{"formula": "AlAs", "sg": "P63mc, no. 186", "case": "magnesium at the aluminum position", "xc": "ML-r²SCAN+rVV10 with HSE06 band edges", "remark": "further charges may be stable", "transition level above valence band (0/-1) [eV]": 0.09}